Estimates for ideal, clean interfaces

CsCl-type TmTl(111)/trigonal CaMg₂Bi₂(10-11) interface by ML-estimated r2SCAN+rVV10 (remark: this method failed a lab check: work of separation) => work of separation 1.1 J/m²
Imma BaAg2(121) on Fm-3m DyH2(111) by ML-estimated r2SCAN+rVV10 => work of separation 1.2 J/m²
α2-Ti₃Al(0001)/trigonal SiTe₂(0001) interface by ML-estimated r2SCAN+rVV10 => work of separation 2.6 J/m²
orthorhombic PtGe₂(101)/orthorhombic BaZnOS(010) interface by ML-estimated r2SCAN+rVV10 (remark: this method failed a lab check: work of separation) => work of separation 0.6 J/m²
trigonal Ni₂In₃(0001)/CsCl-type NdHg(110) interface by ML-estimated r2SCAN+rVV10 => work of separation 2 J/m²
P6222 NbGe2(10-11) on P4/mbm YB4(100) by ML-estimated r2SCAN+rVV10 => work of separation 2.1 J/m²
bcc V(111)/orthorhombic CaAg(111) interface by ML-estimated r2SCAN+rVV10 => work of separation 2.2 J/m²
tetragonal MgF₂(101)/enargite Cu₃AsS₄(010) interface by ML-estimated r2SCAN+rVV10 => work of separation 0.3 J/m²
WC-type ZrTe(10-11)/hexagonal CuS(0001) interface by ML-estimated r2SCAN+rVV10 => work of separation 2.5 J/m²
R-3m RbNdO2(0001) on R-3m LaCuO2(11-20) by ML-estimated r2SCAN+rVV10 => work of separation 0.4 J/m²
CsCl-type YbIn(110)/orthorhombic V₆Si₅(011) interface by ML-estimated r2SCAN+rVV10 => work of separation 2.3 J/m²
Ibam Ti6Ge5(011) on R32 Ni3S2(21-31) by ML-estimated r2SCAN+rVV10 => work of separation 2.9 J/m²
cubic BaF₂(111)/rhombohedral NdAlO₃(01-12) interface by ML-estimated r2SCAN+rVV10 => work of separation 1.1 J/m²
Fe(110) on La2SiO5(100) (X1 oxyorthosilicate structure) by ML-estimated r2SCAN+rVV10 (remark: this method failed a lab check: a work of adhesion's change between two substrates) => work of separation 1.2 J/m²
tetragonal NbAs(001)/L12 Ni₃Si(100) interface by ML-estimated r2SCAN+rVV10 => work of separation 5.2 J/m²
tetragonal CoPt(101)/hexagonal MoTe₂(0001) interface by ML-estimated r2SCAN+rVV10 (remark: this method failed a lab check: work of separation) => work of separation 1.2 J/m²
cubic MgAu(110)/L10 NbIr(110) interface by ML-estimated r2SCAN+rVV10 => work of separation 3 J/m²
P63/mmc PtSn(10-10) on Pnma GdScO3(100) by ML-estimated r2SCAN+rVV10 (remark: this method failed a lab check: work of separation) => work of separation 1.2 J/m²
monoclinic Ta₂Se₃(10-1)/C15 MgCu₂(110) interface by ML-estimated r2SCAN+rVV10 => work of separation 1.2 J/m²
tetragonal TaO₂(100)/hexagonal Si₃N₄(0001) interface by ML-estimated r2SCAN+rVV10 (remark: this method failed a lab check: work of separation) => work of separation 2.4 J/m²
hexagonal C(0001)/orthorhombic CrB(010) interface by ML-estimated r2SCAN+rVV10 => work of separation 1.4 J/m²
tetragonal Ni₂B(110)/tetragonal SnO₂(110) interface by ML-estimated r2SCAN+rVV10 (remark: this method failed a lab check: work of separation) => work of separation 2 J/m²
Fm-3m Rh(100) on P4/mmm NbRu(101) by ML-estimated r2SCAN+rVV10 => work of separation 5.5 J/m²
Pm-3m NbIr3(110) on I4/mmm VNi3(101) by ML-estimated r2SCAN+rVV10 => work of separation 6.5 J/m²
chalcopyrite MgGeP₂(101)/orthorhombic CsS(010) interface by ML-estimated r2SCAN+rVV10 => work of separation 0.7 J/m²
orthorhombic SrSn(010)/trigonal Ti₆O(10-10) interface by ML-estimated r2SCAN+rVV10 => work of separation 1.9 J/m²
tetragonal Pd₄S(100)/rhombohedral YOF(0001) interface by ML-estimated r2SCAN+rVV10 (remark: this method failed a lab check: work of separation) => work of separation 0.5 J/m²
cubic BaNbO₃(100)/tetragonal SnO(001) interface by ML-estimated r2SCAN+rVV10 (remark: this method failed a lab check: work of separation) => work of separation 0.7 J/m²
tetragonal Ta₂B(001)/bcc Nb(111) interface by ML-estimated r2SCAN+rVV10 => work of separation 4.7 J/m²
cubic PdCu₃(111)/hexagonal Ru(10-10) interface by ML-estimated r2SCAN+rVV10 => work of separation 4.5 J/m²
trigonal SiO₂(01-11)/orthorhombic Ag₂BaSnSe₄(001) interface by ML-estimated r2SCAN+rVV10 => work of separation 0.6 J/m²
cubic ZrRh₃(100)/cubic SrPd₂(111) interface by ML-estimated r2SCAN+rVV10 => work of separation 2.5 J/m²